Estimated by a model fitted to DFT

Task: estimate the ML-HSE06 result for a nearest-neighbor pair of an oxygen atom at an interstitial site and arsenic replacing an indium atom in zinc-blende InP (F-43m).
Answer: binding energy of the 0 complex 0.45 eV

Q: What does surrogate HSE06 give for a V_Hf vacancy beside the hafnium vacancy in baddeleyite-type HfO2?
A: The binding energy (positive if they attract) (Fermi level at the host's own trapped hole's level) is -0.17 eV.

Q: What does estimated HSE06 give for the Re_Ga substitutional defect paired with F on the Sb sublattice at nearest-neighbour distance in zinc-blende GaSb (F-43m)?
A: The binding energy (Fermi level at the valence band's top) is 0.25 eV.

Task: estimate the ML-estimated HSE06 result for a N interstitial beside C substituting for O in rutile SnO2 (P42/mnm).
Answer: binding energy in the neutral charge state 3.02 eV

Task: estimate the ML-estimated HSE06 result for Se on N's site next to interstitial N in wurtzite GaN (P63mc).
Answer: binding energy of the neutral pair 0.97 eV

Q: What does ML-estimated HSE06 give for the nearest-neighbour configuration of the Hf_Si substitutional defect and substitutional Na on the Si site in α-quartz SiO2?
A: The binding energy when E_F lies at mid-gap is 0.69 eV.

Q: What does ML-predicted HSE06 give for P on Si's site next to Se on C's site in 4H-SiC (P63mc)?
A: The binding energy of the pair in charge state +1 is 0.98 eV.

Task: estimate the estimated HSE06 result for a Ti atom occupying a Zn site paired with interstitial Fe in zinc-blende ZnTe.
Answer: reaction energy gain for Ti_Zn(0) + Fe_i(0) → Ti_Zn–Fe_i(0) 0.26 eV

Q: What does ML-estimated HSE06 give for C at a site normally held by As next to a single P atom replacing As in zinc-blende GaAs?
A: The binding energy in the neutral charge state is -0.03 eV.

Task: estimate the ML-estimated HSE06 result for the In_Al-F_i complex in theta-Al2O3.
Answer: E_B (neutral) 0.22 eV

Task: estimate the estimated HSE06 result for interstitial Cl next to interstitial vanadium (V, which isn't a vacancy) in diamond cubic Si (Fd-3m).
Answer: pairing energy (Clᵢ[+] + vanadiumᵢ[+] → (Clᵢ-vanadiumᵢ)[2+], energy released on pairing) 0.53 eV

Q: What does ML-HSE06 give for the Si monovacancy in the first coordination shell of a single Na atom replacing Si in orthorhombic Si2N2O?
A: The complex binding energy, Na_Si(-1) + v_Si(0) → Na_Si–v_Si(-1) is 3.25 eV.

Task: estimate the ML-HSE06 result for a complex of Te substituting for S and a N_i interstitial in cubic ZnS.
Answer: energy gain upon Te_S(0) + N_i(-1) → Te_S–N_i(-1) 0.09 eV

Task: estimate the surrogate HSE06 result for a Mg_B substitution beside a Hf_B substitution in bulk hexagonal BN.
Answer: reaction energy gain for Hf_B(+1) + Mg_B(+1) → Hf_B–Mg_B(+2) 0.57 eV

Q: What does ML-estimated HSE06 give for a nearest-neighbor pair of interstitial oxygen and carbon at a gallium site in monoclinic Ga2O3?
A: The stabilization energy of the pair in C_Ga(+1) + O_i(-2) → C_Ga–O_i(-1) is 2.39 eV.